Q: What does ML-HSE06 + SOC give for In0.1875Ga0.8125As0.6875Sb0.3125/In0.625Al0.1875Ga0.1875As on InP(001) (remark: this method failed a lab check)?
A: The hole barrier from the first layer into the second is 0.39 eV.

Q: What does ML-HSE06 + SOC give for the MgS0.4375Se0.375Te0.1875–In0.1875Ga0.8125As0.6875Sb0.3125 heterointerface, coherently strained to (001)-oriented In0.375Al0.625As (remark: this method failed a lab check)?
A: The hole barrier from the first layer into the second is -1.70 eV.